ML estimates (not calculations)

With ML-DFT (r2SCAN), we obtain for AuCd$_{2}$ [Pa$\bar{3}$] a density of 11 g/cm³. Calculations on Y$_{3}$Au$_{4}$Mg$_{4}$ [Immm] with ML-DFT (r2SCAN) yield a density of 8.0 g/cm³. Calculations on CsInRu(CN)$_{6}$ [F$\bar{4}$3m] with ML-DFT (r2SCAN) yield a density of 2.8 g/cm³. With ML-DFT (r2SCAN), we obtain for SrCu(SbO$_{4}$)(OH) [P2$_{1}$2$_{1}$2$_{1}$] a density of 5.5 g/cm³.